Machine-learned estimates follow: all values approximate what the named method would give, and none is a calculation or measurement. Some random noise has been added.

System: In on a host lattice site at the buried interface of V3Sn-covered Si(111) (remark: an idealized interface); functional: ML-estimated r2SCAN; interfacial segregation energy (energy at the preferred interface site, taking the semiconductor interior as zero): -1.0 eV.
Note on the S interstitial at the Zr5Ge3/Si(001) interface (remark: an idealized interface): segregation energy (minimum dopant energy over interface sites minus its energy within the semiconductor) with ML-estimated r2SCAN is -3.6 eV.
At the ML-estimated r2SCAN level, the segregation energy (minimum dopant energy over interface sites minus its energy within the semiconductor) for Y2Au on Ge(001) with one Nb atom in an interstitial position at the interface (remark: an idealized interface) is about -1.84 eV.
The ML-estimated r2SCAN functional places the interface segregation energy for an interstitial O atom at the boundary between Si(001) and a film of Mo (bcc) (remark: an idealized interface) at -0.50 eV.
The energy of segregation (dopant at the optimal interface site minus dopant in the semiconductor) for S on the Ge sublattice at an interface site in the CuSe2 (relaxed from COD 4105298)/Ge(111) stack (remark: an idealized interface), according to ML-estimated r2SCAN, is about -1.32 eV.
Applied to Ni3Ge on Si(111) with substitutional P at the interface (remark: an idealized interface), ML-estimated r2SCAN gives the dopant segregation energy (best interface site relative to the semiconductor interior, negative if the interface is preferred) as -0.52 eV.
Q: What is the ML-estimated r2SCAN interface segregation energy (referenced to the dopant inside the semiconductor, negative if the best interface site attracts it) for the Sn-on-Si substitution at the interface that Si(001) forms with amorphous La0.8Si0.2O1.6 (remark: an idealized interface; a learned potential made the glass)? A: about 0.2 eV.
At the ML-estimated r2SCAN level, the energy of segregation (dopant at the optimal interface site minus dopant in the semiconductor) for the Ca5Ge3/Si(110) interface with the Al interstitial (remark: an idealized interface) is -2.27 eV.
Applied to an interface between TaSi2 and SiGe(110) containing an interstitial W atom (remark: an idealized interface), ML-estimated r2SCAN gives the segregation energy (energy change on moving the dopant from inside the semiconductor to its most stable interface site) as about -2.9 eV.
If you need the best-site segregation energy (interface minus semiconductor interior) for a single Mn interstitial at the SiGe(110) face beneath a layer of ZrGe (remark: an idealized interface), ML-estimated r2SCAN gives -2.3 eV.
For substitutional Se placed at the LaGa2-on-Si(110) interface (remark: an idealized interface), we find the ML-estimated r2SCAN interface segregation energy (lowest-energy interface site minus semiconductor bulk site) to be about -2.78 eV.
We report the ML-estimated r2SCAN dopant segregation energy (best interface site relative to the semiconductor interior, negative if the interface is preferred) for interstitial Nb at the Si(111) face beneath a layer of Y5Ge3 (remark: an idealized interface) as about -1.3 eV.
For the Ti2Pd/Ge(111) heterointerface hosting substitutional P (remark: an idealized interface), ML-estimated r2SCAN gives the segregation energy (minimum dopant energy over interface sites minus its energy within the semiconductor) as -1.73 eV.
ML-estimated r2SCAN | a single Mn interstitial at an interface site in the LaC2/Si(001) stack (remark: an idealized interface) | segregation energy (final minus initial energy as the dopant leaves the semiconductor interior for the best interface site) | -1.7 eV
As for the Ag_i defect at the plane of contact between Ta2Si (CuAl2 type) and Si(001) (remark: an idealized interface), the segregation energy (best interface site versus semiconductor bulk, negative values favour pile-up) with ML-estimated r2SCAN comes out at about -1.5 eV.
The ML-estimated r2SCAN number for the best-site segregation energy of Zr at an interstitial site at an interface site in the Bi/SiGe(001) stack (remark: an idealized interface) is -1.0 eV.
Result for a single Fe interstitial at the interface between HfGe and SiGe(001) (remark: an idealized interface), ML-estimated r2SCAN level, segregation energy (dopant energy at the best interface site minus that inside the semiconductor): -2.4 eV.
